Surrogate-model predictions

molybdenite (molybdenum(IV) sulfide) (P63/mmc), O_S-Si_Mo by ML-HSE06 (remark: shallow levels aren't counted) → transition level above valence band (-1/-2) 0.81 eV
TiN (Fm-3m), B migration by the vacancy mechanism, rock-salt, on Ti's site, paired with a vacancy of Ti by surrogate r²SCAN → migration barrier 3.09 eV
fluorite calcium fluoride, B_Ca-K_i by ML-predicted HSE06 (remark: shallow levels aren't counted) → transition level above valence band (+3/+2) 0.5 eV
Cu2O (Pn-3m), P migration by the interstitial mechanism, cuprite, charge +3 by surrogate HSE06 → migration barrier 1.01 eV
zinc-blende InP (F-43m), Hf on In's site next to interstitial vanadium (V, which isn't a vacancy) by ML-estimated HSE06 → binding energy (positive if they attract) (Hf_In(+1) + vanadium_i(0) + e⁻ → Hf_In–vanadium_i(0)) 0.29 eV
bixbyite indium sesquioxide, Fe_In-Zn_In by ML-estimated HSE06 → binding energy (positive if they attract) (Fermi level at the conduction band's bottom) -0.1 eV
Si2N2O (Cmc21), Zn on Si's site next to a vacancy of Si by estimated HSE06 → binding energy (positive if they attract) (Zn_Si(0) + v_Si(+1) → Zn_Si–v_Si(+1)) 1.87 eV
bixbyite scandium(III) oxide, interstitial Ta diffusion, 1+ charge state by ML-predicted r²SCAN → migration barrier 2.29 eV
rhombohedral perovskite lanthanum aluminum oxide, B_La-Ge_Al by estimated HSE06 → binding energy (positive if they attract) (B_La(+1) + Ge_Al(+1) → B_La–Ge_Al(+2)) 0.07 eV
monoclinic IGZO (P2/m), P_In-W_In, ordered alloy by ML-HSE06 → binding energy (positive if they attract) (P_In(+2) + W_In(+2) → P_In–W_In(+4)) -0.56 eV
argutite (germanium oxide), Al_Ge-C_i by estimated HSE06 → binding energy (positive if they attract) (between neutral defects) 3.57 eV
cubic diamond (carbon), B_C-F_i by ML-estimated HSE06 (remark: shallow levels aren't counted) → transition level below conduction band (-1/-2) 3.62 eV